trirutile cobalt tantalate by ML-r²SCAN+rVV10 → shear modulus μ 91 GPa